Formula  Space group  System  Functional  Result
Ca8MgPd2  C2/m  -  ML-r²SCAN  elastic anisotropy (universal index) 1.1
TiPd12Sn3  P4/mmm  -  ML-r²SCAN  imaginary part of the interband dielectric function at 1.5 eV 50
Ho2O3  C2/m  -  ML-r²SCAN  vibrational Helmholtz free energy at 100 K 54 meV per atom
C15H11Cl2MnN3  C2/c  -  ML-r2SCAN+rVV10 shifted to the HSE06 gap  direct-transition absorption coefficient α(589 nm) 0 per μm
BaSc8Zn3Pd12  P4/mmm  -  ML-r²SCAN  Poisson ratio (ν) 0.37
Y2VIr3  P63/mmc  -  ML-r²SCAN  reflectance (λ = 633 nm) 56 %
SrMg3Mn2O8  P4mm  -  ML-r2SCAN+U and HSE06  maximum thickness-mode electromechanical coupling coefficient k_t² 1.3 %
Ti8MgHf2  C2/m  -  ML-r²SCAN  DOS(E_F) 0.9 per eV per atom
MgZrRh2  Fm-3m  -  ML-r²SCAN  imaginary part of the interband dielectric function at 1.5 eV 21
LuZnPSe  P1  absolute temperature 300 K  ML-r2SCAN+rVV10  percentage contribution of four-phonon processes to the scattering of heat-carrying phonons 9
La3Sb4  P4/nmm  -  ML-r²SCAN  density 6.7 g/cm^3
TiCu2Ga7  I4/mmm  -  ML-r²SCAN  imaginary part of the interband dielectric function at 1.5 eV 37